Surrogate-model predictions

monoclinic ZrO2 (P21/c), Sr_Zr substitution beside a Fe_Zr substitution | surrogate HSE06 | binding energy (positive if they attract) (Fermi level at the host's own trapped hole's level): 0.3 eV